Learned estimates of DFT results (not first-principles results).

ML-r2SCAN run on YLa2Ga [P4/mmm] finished: elastic constant C33 = 62 GPa